Surrogate-model predictions for materials that may not exist (not calculations)

Calculations on amorphous niobium (mass density 2.729 g cm⁻³) with ML-r2SCAN+rVV10 (remark: a learned potential made the glass) yield a modulus of elasticity of 140 GPa.

Calculations on melt-quenched amorphous Sn₁₃.₂Al₁₂.₈Zn₇In₅.₈O₆₁.₂ with ML-r2SCAN+rVV10 (remark: a learned potential made the glass) yield a density ρ of 5.54 g/cm^3.